* Ti2CCl2/1L WSSe (S side down) junction: ML-r2SCAN+rVV10 rigid work of separation 0.29 J m⁻²